Estimates for ideal, clean interfaces

[ML-r2SCAN+rVV10] orthorhombic Ag3Sn(100) deposited on rhombohedral LiRhO2(10-14) (remark: this method failed a lab check: work of separation): separation work = 1.4 J m-2
[ML-r2SCAN+rVV10] hexagonal MgTe(10-10) deposited on monoclinic Sb2AsS2(20-1): separation work = 0.3 J m-2
[ML-r2SCAN+rVV10] Ccce AuSn4(110) on Pm-3m BaSnO3(100) (remark: this method failed a lab check: work of separation): separation work = 1.2 J m-2
[ML-r2SCAN+rVV10] P63/mmc Be(0001) on I4/mmm Sm2O2Te(102) (remark: this method failed a lab check: work of separation): separation work = 1.1 J m-2
[ML-r2SCAN+rVV10] Fe(110) on TiO2(001) (brookite structure) (remark: this method failed a lab check: a work of adhesion's change between two substrates): ideal work of separation (W_sep) = 2 J m-2
[ML-r2SCAN+rVV10] cubic ScSe(100) deposited on monoclinic Pt3Si(11-1): separation work = 2.5 J m-2
[ML-r2SCAN+rVV10] fluorite-type HgF2(110) deposited on cubic K2O(111): separation work = 1.1 J m-2
[ML-r2SCAN+rVV10] P4/nmm ZrS(001) on Pm-3m NiAl(110): separation work = 1 J m-2
[ML-r2SCAN+rVV10] TiSi2(111) (Fddd) deposited on tetragonal Ba2ZnN2(110) (remark: this method failed a lab check: work of separation): separation work = 1.3 J m-2
[ML-r2SCAN+rVV10] monoclinic Ta6S(001) deposited on Heusler Co2MnSn(110): separation work = 4.4 J m-2
[ML-r2SCAN+rVV10] bcc Mo(110) deposited on cubic NaCl(100) (remark: this method failed a lab check: work of separation): separation work = 0.4 J m-2
[ML-r2SCAN+rVV10] orthorhombic Ti6Ge5(010) deposited on trigonal SrZn2P2(10-11) (remark: this method failed a lab check: work of separation): separation work = 1 J m-2
[ML-r2SCAN+rVV10] P4/mmm BaNb4O6(001) on Fd-3m CoAl2O4(100) (remark: this method failed a lab check: work of separation): separation work = 2 J m-2
[ML-r2SCAN+rVV10] A15 Nb3Te(110) deposited on cubic AgCl(110) (remark: this method failed a lab check: work of separation): separation work = 2.6 J m-2
[ML-r2SCAN+rVV10] bcc V(110) deposited on cubic ScAl3(100): separation work = 3.8 J m-2
[ML-r2SCAN+rVV10] antifluorite Rh2P(110) deposited on trigonal Sc2C(0001): separation work = 3.7 J m-2
[ML-r2SCAN+rVV10] half-Heusler HoNiSb(110) deposited on cubic Rb2Te(110): separation work = 0.8 J m-2
[ML-r2SCAN+rVV10] hexagonal YCu5(0001) deposited on cubic SnF3(100) (remark: this method failed a lab check: work of separation): separation work = 1.5 J m-2
[ML-r2SCAN+rVV10] pyrite-type PdAs2(100) deposited on B2 VTc(100): separation work = 3.7 J m-2
[ML-r2SCAN+rVV10] Pm-3m BaNbO3(110) on P4mm BaTiO3(110) (remark: this method failed a lab check: work of separation): separation work = 3.3 J m-2
[ML-r2SCAN+rVV10] orthorhombic Mo2C(101) deposited on cubic Co2MnSi(111): separation work = 4.8 J m-2
[ML-r2SCAN+rVV10] antifluorite Ir2P(110) deposited on cubic TiC(100): separation work = 3.2 J m-2
[ML-r2SCAN+rVV10] CdF2(111) with a Ni(111) overlayer (remark: this method failed a lab check: a work of adhesion's change between two substrates): ideal work of separation (W_sep) = 0.9 J m-2
[ML-r2SCAN+rVV10] Pm-3m MgAg(100) on R-3m AgScO2(01-12) (remark: this method failed a lab check: work of separation): separation work = 1.7 J m-2
[ML-r2SCAN+rVV10] P-6m2 MoC(11-20) on Pmn21 Ag3PS4(010) (remark: this method failed a lab check: work of separation): separation work = 1.9 J m-2
[ML-r2SCAN+rVV10] brownmillerite Ba2In2O5(100) deposited on tetragonal Ba2SnO4(001): separation work = 1.2 J m-2
[ML-r2SCAN+rVV10] hexagonal Ta4AlC3(0001) deposited on bcc K(111): separation work = 1 J m-2
[ML-r2SCAN+rVV10] C40 NbGe2(0001) deposited on cubic GaN(110) (remark: this method failed a lab check: work of separation): separation work = 2.1 J m-2
[ML-r2SCAN+rVV10] tetragonal CdAs2(110) deposited on monoclinic Nb2O5(100): separation work = 0.7 J m-2
[ML-r2SCAN+rVV10] tetragonal BaWO4(101) deposited on SiC(110) (F-43m): separation work = 0.7 J m-2
[ML-r2SCAN+rVV10] C-terminated Ti3AlC(001) with a W(110) overlayer (remark: this method has passed no lab check, and failed one on pairs that react): ideal work of separation (W_sep) = 4.7 J m-2
[ML-r2SCAN+rVV10] body-centered tetragonal In(001) deposited on orthorhombic GeSe(100) (remark: this method failed a lab check: work of separation): separation work = 0.5 J m-2